# Properties predicted by machine learning for materials that may not exist (not first-principles results)

When the MgSb₂O₆ (100) (P4₂/mnm)/LuN (100) (Fm3̄m) interface, lattice match 2 is calculated with ML-r2SCAN+rVV10 (remark: this method failed a lab check), the work of separation is 1.26 J/m².
We ran ML-r2SCAN+rVV10 on the InSb (110) (F4̄3m)/RbN₃ (001) (I4/mcm) interface (remark: this method failed a lab check) and found that its work of separation is 0.34 J/m².
When the YMg (100) (Pm3̄m)/TiPtSn (110) (F4̄3m) interface is calculated with ML-r2SCAN+rVV10 (remark: this method failed a lab check), the work of separation is 2.76 J/m².
When P-421c Pd4Se(001) on C2/c CaGa4O7(100) is calculated with ML-r2SCAN+rVV10 (remark: this method failed a lab check), the work of separation is 1.88 J/m².
When P21/c ZrO2(111) on Fm-3m RbH(110), fit 2 is calculated with ML-r2SCAN+rVV10 (remark: this method failed a lab check), the work of separation is 0.81 J/m².
We ran ML-r2SCAN+rVV10 on the LiBr (100) (Fm3̄m)/GdTaO₄ (001) (P2/c) interface (remark: this method failed a lab check) and found that its work of separation is 0.84 J/m².
We ran ML-r2SCAN+rVV10 on the Ba₃SnO (100) (Pm3̄m)/CdS (110) (F4̄3m) interface (remark: this method failed a lab check) and found that its work of separation is 1.40 J/m².
When the IrO₂ (100) (P4₂/mnm)/Ge (100) (Fd3̄m) interface is calculated with ML-r2SCAN+rVV10 (remark: this method failed a lab check), the work of separation is 2.53 J/m².
When the ScF₃ (100) (Pm3̄m)/Bi₂Te₂S (0001) (R3̄m) interface is calculated with ML-r2SCAN+rVV10 (remark: this method failed a lab check), the work of separation is 0.13 J/m².
When the TiAl (110) (P4/mmm)/Zn₂SiO₄ (112̄0) (R3̄) interface is calculated with ML-r2SCAN+rVV10 (remark: this method failed a lab check), the work of separation is 2.10 J/m².
We ran ML-r2SCAN+rVV10 on P63/mmc InSe(0001) on F-43m ZnSe(110) (remark: this method failed a lab check) and found that its work of separation is 0.21 J/m².
We ran ML-r2SCAN+rVV10 on the ZrSiSe (001) (P4/nmm)/Ti₅Al₂C₃ (0001) (R3̄m) interface (remark: this method failed a lab check) and found that its work of separation is 2.69 J/m².